Machine-learning estimates, not calculations

With surrogate r2SCAN+rVV10, we obtain for YB₄(100) (P4/mbm) on GaAs(111)B (F4̄3m) (remark: this method failed a lab check: work of separation) a work per unit area to separate the interface into two free surfaces of 2.38 J m-2.

With surrogate r2SCAN+rVV10, we obtain for YGe₃(010) (Cmcm) on Sc₂Te₃(001) (Fddd) (remark: this method failed a lab check: work of separation) a work per unit area to separate the interface into two free surfaces of 1.15 J m-2.

With surrogate r2SCAN+rVV10, we obtain for Cmcm NiB(110) on C2/m Ga2O3(100) (remark: this method failed a lab check: work of separation) a work per unit area to separate the interface into two free surfaces of 1.06 J m-2.

With surrogate r2SCAN+rVV10, we obtain for CuAlTe₂(001) (I4̄2d) on CdSiAs₂(101) (I4̄2d) a work per unit area to separate the interface into two free surfaces of 0.68 J m-2.

Calculations on NiTe₂(0001) (P3̄m1) on LiZn(111) (Fd3̄m) with surrogate r2SCAN+rVV10 yield a work per unit area to separate the interface into two free surfaces of 0.94 J m-2.

Calculations on W(110) (Pm3̄n) on V₃B₂(110) (P4/mbm) with surrogate r2SCAN+rVV10 yield a work per unit area to separate the interface into two free surfaces of 5.83 J m-2.

With surrogate r2SCAN+rVV10, we obtain for NiSi(111) (Pnma) on MgPd(100) (Pm3̄m) a work per unit area to separate the interface into two free surfaces of 3.34 J m-2.

Calculations on YCo₅(101̄0) (P6/mmm) on CuS(0001) (P6₃/mmc) with surrogate r2SCAN+rVV10 yield a work per unit area to separate the interface into two free surfaces of 3.58 J m-2.

Calculations on Ti(0001) (P6₃/mmc) on Mg₂V₂O₇(010) (P1̄) with surrogate r2SCAN+rVV10 (remark: this method failed a lab check: work of separation) yield a work per unit area to separate the interface into two free surfaces of 3.73 J m-2.

With surrogate r2SCAN+rVV10, we obtain for Cmcm YSi(010) on Immm RbO(011) (remark: this method failed a lab check: work of separation) a work per unit area to separate the interface into two free surfaces of 0.68 J m-2.

Calculations on TaO₂(110) (P4₂/mnm) on Pt₃Ge(101) (I4/mcm) with surrogate r2SCAN+rVV10 yield a work per unit area to separate the interface into two free surfaces of 1.66 J m-2.

Calculations on I4/mmm WSi2(101) on P63/mmc Tl(10-10) with surrogate r2SCAN+rVV10 yield a work per unit area to separate the interface into two free surfaces of 1.36 J m-2.

Calculations on P42/mnm MgF2(110) on Pbca PdS2(001) with surrogate r2SCAN+rVV10 yield a work per unit area to separate the interface into two free surfaces of 0.24 J m-2.

With surrogate r2SCAN+rVV10, we obtain for RbCl(110) (Fm3̄m) on GeAsSe(001) (Pnna) a work per unit area to separate the interface into two free surfaces of 0.21 J m-2.

Calculations on Fe₃C(010) (Pnma) on ZnF₂(100) (P4₂/mnm) with surrogate r2SCAN+rVV10 (remark: this method failed a lab check: work of separation) yield a work per unit area to separate the interface into two free surfaces of 1.74 J m-2.

With surrogate r2SCAN+rVV10, we obtain for the N-terminated Ti₃AlN(001)–Au(001) interface (remark: this method has passed no lab check, and failed one on pairs that react) a reversible work per unit area to separate the interface into two free surfaces of 2.7 J m-2.

With surrogate r2SCAN+rVV10, we obtain for IrO₂(110) (P4₂/mnm) on BaAgP(0001) (P6₃/mmc) (remark: this method failed a lab check: work of separation) a work per unit area to separate the interface into two free surfaces of 1.51 J m-2.

With surrogate r2SCAN+rVV10, we obtain for Pnma NiGe(001) on Pnnm PtGe2(101) a work per unit area to separate the interface into two free surfaces of 2.05 J m-2.

Calculations on PdCu₃(110) (Pm3̄m) on Zr₅Te₆(112̄0) (P3̄m1) with surrogate r2SCAN+rVV10 yield a work per unit area to separate the interface into two free surfaces of 2.54 J m-2.

Calculations on MgAu(100) (Pm3̄m) on Pt₂Si₃(0001) (P6₃/mmc) with surrogate r2SCAN+rVV10 yield a work per unit area to separate the interface into two free surfaces of 2.51 J m-2.

Calculations on NbIr(100) (P4/mmm) on KCl(100) (Fm3̄m) with surrogate r2SCAN+rVV10 (remark: this method failed a lab check: work of separation) yield a work per unit area to separate the interface into two free surfaces of 0.62 J m-2.

With surrogate r2SCAN+rVV10, we obtain for Rh₂P(110) (Fm3̄m) on ScPt₃(111) (Pm3̄m) a work per unit area to separate the interface into two free surfaces of 3.28 J m-2.

Calculations on Na(110) (Im3̄m) on Ti₈C₅(011̄5) (R3̄m) with surrogate r2SCAN+rVV10 yield a work per unit area to separate the interface into two free surfaces of 1.13 J m-2.

Calculations on C2/c SnNb2O6(100) on I4/mmm Sr4P2O(101) with surrogate r2SCAN+rVV10 yield a work per unit area to separate the interface into two free surfaces of 1.24 J m-2.

Calculations on SrGa₄(103) (I4/mmm) on RbN₃(112) (I4/mcm) with surrogate r2SCAN+rVV10 (remark: this method failed a lab check: work of separation) yield a work per unit area to separate the interface into two free surfaces of 0.44 J m-2.

With surrogate r2SCAN+rVV10, we obtain for the Si-terminated RuSi(111)–Sr(111) interface (remark: this method has passed no lab check, and failed one on pairs that react) a reversible work per unit area to separate the interface into two free surfaces of 2.65 J m-2.

Calculations on TiSi₂(010) (Cmcm) on Bi₂MgO₆(100) (P4₂/mnm) with surrogate r2SCAN+rVV10 (remark: this method failed a lab check: work of separation) yield a work per unit area to separate the interface into two free surfaces of 4.61 J m-2.

Calculations on ErSb(100) (Fm3̄m) on Au(110) (Fm3̄m) with surrogate r2SCAN+rVV10 yield a work per unit area to separate the interface into two free surfaces of 1.88 J m-2.

With surrogate r2SCAN+rVV10, we obtain for Nb₃Si(110) (P4₂/n) on ScAlO₃(001) (Pnma) (remark: this method failed a lab check: work of separation) a work per unit area to separate the interface into two free surfaces of 2.37 J m-2.

With surrogate r2SCAN+rVV10, we obtain for Sr₂Nb₅O₉(001) (P4/mmm) on TiO₂(100) (P4₂/mnm) (remark: this method failed a lab check: work of separation) a work per unit area to separate the interface into two free surfaces of 1.68 J m-2.

With surrogate r2SCAN+rVV10, we obtain for the Pd₂Si(0001)–Mg(0001) interface (remark: this method has passed no lab check, and failed one on pairs that react) a reversible work per unit area to separate the interface into two free surfaces of 2.42 J m-2.

With surrogate r2SCAN+rVV10, we obtain for SrHg(100) (Pm3̄m) on VP(101̄0) (P6₃/mmc) a work per unit area to separate the interface into two free surfaces of 1.68 J m-2.